Estimated by a model fitted to DFT

compound, symmetry, system, functional, result
HfSiO₄, "I4₁/amd, no. 141", Nb_Si–Oᵢ pair, ML-predicted HSE06, pairing energy for Nb_Si⁺¹ + Oᵢ⁺² ⇌ (Nb_Si–Oᵢ)⁺³ (energy released on pairing) -0.33 eV
wurtzite GaN, "P6₃mc, no. 186", Fᵢ–Nᵢ pair, ML-predicted HSE06, pairing energy for Fᵢ⁻¹ + Nᵢ⁺¹ ⇌ (Fᵢ–Nᵢ)⁰ (energy released on pairing) 1.08 eV
CuAu-I ordered InGaAs2, P-4m2, "Re on Ga's site next to interstitial N, an ordered alloy", estimated HSE06, pairing energy for Re_Ga⁰ + Nᵢ⁰ ⇌ (Re_Ga–Nᵢ)⁰ (energy released on pairing) 0.87 eV
monoclinic ZrO2, P21/c, Zn on Zr's site next to interstitial O, ML-estimated HSE06, pairing energy for Zn_Zr⁰ + Oᵢ⁺¹ ⇌ (Zn_Zr–Oᵢ)⁺¹ (energy released on pairing) 1.42 eV
β-Ga2O3, C2/m, Be on Ga's site next to interstitial Mn, surrogate HSE06, pairing energy for Be_Ga⁻¹ + Mnᵢ⁺¹ ⇌ (Be_Ga–Mnᵢ)⁰ (energy released on pairing) 1.08 eV
4H-SiC, "P6₃mc, no. 186", Mg_Si–Zr_Si pair, ML-estimated HSE06, pairing energy for neutral pair from neutral constituents (energy released on pairing) 0.1 eV
cubic Sc₂O₃, -, Ca_Sc–Zn_Sc pair, surrogate HSE06, pairing energy for Ca_Sc⁰ + Zn_Sc⁺¹ ⇌ (Ca_Sc–Zn_Sc)⁺¹ (energy released on pairing) 0.82 eV
α-SnO, P4/nmm, P on O's site next to a vacancy of O, surrogate HSE06, pairing energy for P_O⁻¹ + V_O⁺² ⇌ (P_O–V_O)⁺¹ (energy released on pairing) 0.85 eV
diamond (C), -, O_C–Sb_C pair, ML-HSE06, pairing energy for O_C⁻² + Sb_C⁺¹ ⇌ (O_C–Sb_C)⁻¹ (energy released on pairing) 6.21 eV
h-BN, P63/mmc, Cu on B's site next to Ge on B's site, ML-HSE06, pairing energy for Cu_B⁻¹ + Ge_B⁺¹ ⇌ (Cu_B–Ge_B)⁰ (energy released on pairing) 1.33 eV
ordered Hf₀.₅Zr₀.₅O₂, "Pc, no. 7", "W_Zr–Liᵢ pair, chemically ordered alloy", surrogate HSE06, pairing energy for neutral pair from neutral constituents (energy released on pairing) 0.89 eV
Si2N2O, Cmc21, As on O's site next to interstitial Na, estimated HSE06, pairing energy for As_O⁻¹ + Naᵢ⁺¹ ⇌ (As_O–Naᵢ)⁰ (energy released on pairing) 1.28 eV
zincblende GaAs, "F-43m, no. 216", La_Ga–Si_As pair, surrogate HSE06, pairing energy for La_Ga⁰ + Si_As⁻¹ ⇌ (La_Ga–Si_As)⁻¹ (energy released on pairing) -0.08 eV
hexagonal La₂O₃, -, Zr_La–Hᵢ pair, ML-HSE06, pairing energy for Zr_La⁰ + Hᵢ⁻¹ ⇌ (Zr_La–Hᵢ)⁻¹ (energy released on pairing) 0.24 eV
monoclinic HfO₂, "P2₁/c, no. 14", Al_Hf–Cuᵢ pair, ML-HSE06, pairing energy for Fermi energy at mid-gap (energy released on pairing) 1.09 eV
α-Al2O3, R-3c, P on Al's site next to interstitial Cu, surrogate HSE06, pairing energy for P_Al⁺² + Cuᵢ⁺¹ ⇌ (P_Al–Cuᵢ)⁺³ (energy released on pairing) -0.34 eV
2H-MoS2, P63/mmc, Ca on Mo's site next to Cl on S's site, ML-predicted HSE06, pairing energy for neutral pair from neutral constituents (energy released on pairing) 1.97 eV
wurtzite ZnO, P63mc, Ga on Zn's site next to Te on O's site, estimated HSE06, pairing energy for Ga_Zn⁺¹ + Te_O⁰ ⇌ (Ga_Zn–Te_O)⁺¹ (energy released on pairing) 0.05 eV
zinc-blende GaSb, F-43m, Ta on Ga's site next to interstitial Mn, surrogate HSE06, pairing energy for neutral pair from neutral constituents (energy released on pairing) 0.32 eV
β-Si₃N₄, -, B_Si–C_N pair, ML-predicted HSE06, pairing energy for neutral pair from neutral constituents (energy released on pairing) 1.9 eV
zincblende Si₀.₅Ge₀.₅, -, "Au_Ge–Ge_Si pair, chemically ordered alloy", ML-predicted HSE06, pairing energy for Au_Ge⁻² + Ge_Si⁰ ⇌ (Au_Ge–Ge_Si)⁻² (energy released on pairing) 0.41 eV
rutile GeO₂, -, Feᵢ–Mnᵢ pair, ML-HSE06, pairing energy for Feᵢ⁰ + Mnᵢ⁰ ⇌ (Feᵢ–Mnᵢ)⁰ (energy released on pairing) 0.89 eV
diamond-cubic Ge, -, Sb_Ge–Geᵢ pair, ML-HSE06, pairing energy for neutral pair from neutral constituents (energy released on pairing) 0.16 eV
α-quartz SiO₂, -, Fe_Si–Sb_Si pair, surrogate HSE06, pairing energy for Fe_Si⁻¹ + Sb_Si⁻¹ ⇌ (Fe_Si–Sb_Si)⁻² (energy released on pairing) -0.48 eV